Estimates from a network trained on simulations (not calculations)

formula  theory  remark  density (d) [g cm⁻³]
HfYZrGaON glass (22 at.% Hf, 7.3 at.% Y, 4.4 at.% Zr, 2.9 at.% Ga, 53.1 at.% O and 10.1 at.% N)  ML-r2SCAN+rVV10  a learned potential made the glass  8.0
Te-Ge-Sn glass (22 at.% Ge and 6 at.% Sn, balance Te)  ML-r2SCAN+rVV10  a learned potential made the glass  5.6